Surrogate-model predictions

Task: estimate the ML-estimated r²SCAN+rVV10 result for an Ir(100) (Fm-3m)/Bi2Al4O9(100) (Pbam) stack (remark: this method failed a lab check: work of separation).
Answer: work of separation 0.74 J/m²

Task: estimate the ML-estimated r²SCAN+rVV10 result for a TiAl(101) coating on GeO2(100) (rutile structure) (remark: this method failed a lab check: a work of adhesion's change between two substrates).
Answer: work of separation 3.54 J/m²

Task: estimate the ML-estimated r²SCAN+rVV10 result for C2/m NbTe2(20-1) on P63/mmc Ti(0001).
Answer: work of separation 2.21 J/m²

Q: What does ML-estimated r²SCAN+rVV10 give for C2/c Pd5B2(100) on P63/mmc Os(0001)?
A: The work of separation is 4.19 J/m².